Provenance: each value below was estimated by a machine-learned model emulating the named method, and none was calculated or measured. Some random noise has been added.

The predicted segregation energy (best interface site versus semiconductor bulk, negative values favour pile-up) for one Bi atom in place of a host Si atom at the Ru/Si(110) interface (remark: an idealized interface), using ML-estimated r2SCAN, is -2.0 eV.
The value we adopt for the ML-estimated r2SCAN bulk-to-interface transfer energy (dopant energy at the best interface site minus that in the semiconductor) of a single Cr interstitial at the interface of ErSi on Ge(110) (remark: an idealized interface) is -2.86 eV.
Going by ML-estimated r2SCAN, the segregation energy (negative when the best interface site is more stable than a site inside the semiconductor) for an interface between Cr3Si (A15) and SiGe(110) containing an extra Fe atom between lattice sites (remark: an idealized interface) should be -3.4 eV.
ML-estimated r2SCAN bulk-to-interface transfer energy (dopant energy at the best interface site minus that in the semiconductor) for the WSi2/Si(001) heterointerface hosting a single Pt interstitial (remark: an idealized interface): -2.1 eV.
In the ML-estimated r2SCAN description of the Ca/Si(001) heterointerface hosting Mg occupying one Si site (remark: an idealized interface), the dopant segregation energy is about -2.8 eV.
This section concerns the Os/Si(110) heterointerface hosting Pt at an interstitial site (remark: an idealized interface), whose segregation energy per dopant atom in ML-estimated r2SCAN is -2.1 eV.
Modelling Se on the Ge sublattice at the plane of contact between Zr5Si3 (Mn5Si3 type) and Ge(110) (remark: an idealized interface) with ML-estimated r2SCAN, one finds that the interfacial segregation energy (energy at the preferred interface site, taking the semiconductor interior as zero) is about -2.7 eV.
For reference, the ML-estimated r2SCAN segregation energy per dopant atom for Te at a site normally held by Si located at the Si(111)/HfGe boundary (remark: an idealized interface) is -1.7 eV.
When an interface between Ta2Co and Si(001) containing N at a site normally held by Si (remark: an idealized interface) is treated with ML-estimated r2SCAN, the segregation energy per atom (most stable interface position minus a position inside the semiconductor) is about -2.3 eV.
For the segregation energy (negative when the best interface site is more stable than a site inside the semiconductor) of Zn substituting for Si located at the Si(111)/BeAu boundary (remark: an idealized interface), ML-estimated r2SCAN yields about -1.0 eV.
ML-estimated r2SCAN puts the best-site segregation energy for the Li_i defect at the interface that Si(001) forms with PtGe2 (remark: an idealized interface) at -0.45 eV.
Within ML-estimated r2SCAN, the best-site segregation energy (interface minus semiconductor interior) for Sb on the Si sublattice located at the SiGe(001)/La5Si3 (relaxed from COD 1531377) boundary (remark: an idealized interface) comes to -1.6 eV.
For an interstitial Au atom at the plane of contact between amorphous Y0.8Sr0.2O1.4 and Si(001) (remark: an idealized interface; a learned potential made the glass), the segregation energy (dopant energy at the best interface site minus that inside the semiconductor) expected from ML-estimated r2SCAN is about -1.86 eV.
Modelling interstitial Cu at the plane of contact between Tm and SiGe(001) (remark: an idealized interface) with ML-estimated r2SCAN, one finds that the bulk-to-interface segregation energy is -2.0 eV.
